| formula | functional | remark | energy of formation ΔE_f [eV/atom] |
|---|---|---|---|
| melt-quenched amorphous Al54Co19B27 (at.%) | ML-r2SCAN | a learned potential made the glass | -0.07 |
| glassy (Y2O3)0.419(SiO2)0.45(Al2O3)0.132 | ML-r2SCAN+rVV10 | a learned potential made the glass | -3.52 |
| amorphous B71Si29 oxynitride with 15% N | ML-r2SCAN+rVV10 | a learned potential made the glass | -2.36 |
| glassy As21Sb54Te9Se16 (at.%) | ML-r2SCAN+rVV10 | a learned potential made the glass | 0.04 |
| amorphous Ca65Zn26La9 | ML-r2SCAN | a learned potential made the glass | 0.00 |
| glassy (La2O3)0.89(Nb2O5)0.11 | ML-r2SCAN+rVV10 | a learned potential made the glass | -3.62 |
| amorphous Hf74Si17Sc9 oxynitride with 50% N | ML-r2SCAN+rVV10 | a learned potential made the glass | -2.58 |
| amorphous Co80B10Zr5Mg5 | ML-r2SCAN | a learned potential made the glass | 0.04 |